Within ML-r2SCAN+rVV10, C14H14IN3 in P-1 is found to have a predicted lowest direct energy gap with spin–orbit effects of 2.62 eV.
V3I5Br10 in P-1 was studied in ML-HSE06, where its predicted minimum direct band gap equals 0.97 eV.
Within ML-HSE06, Ra2Li3Ho3CuTeO12 in Cc (remark: 4f levels left out) is found to have a predicted minimum direct band gap of 3.72 eV.
Te2Mo3Se4O15 in P3m1 was studied in ML-r2SCAN, where its spacing of the two lowest conduction bands in the spin channel of the CBM equals 0.02 eV.
Within ML-HSE06, Si substituting for Sc in Sc2Se3 in Fddd (remark: further charges may be stable) is found to have a donor ionization energy (0/+1) of 0.08 eV.
Within ML-r2SCAN, NiAl16Hf7O40 in P1 is found to have an energy offset ΔE to the next same-spin valence band of 0.037 eV.
Within ML-r2SCAN+rVV10 shifted to the HSE06 gap, Ca7H8Fe2O3 in Pnma is found to have a 589 nm birefringence of 0.28.
Within ML-r2SCAN, NiZnP in Pmmm is found to have a modulus of the electron spin polarization P(EF) of 3.3 %.
Within ML-r2SCAN+rVV10, Rb2YBiS4 in P2/m (at T = 300 K) is found to have a κ_lat of 2.09 W m-1 K-1.
ScAu2In2 in I4/mmm was studied in ML-r2SCAN, where its elastic constant C33 equals 128 GPa.
CePd2In4 in Pnma was studied in ML-r2SCAN, where its energy of cohesion equals 3.80 eV atom⁻¹.
Mg9Sb3N2 in P-3m1 was studied in ML-r2SCAN+rVV10, where its reflectance at 450 nm equals 43.4 %.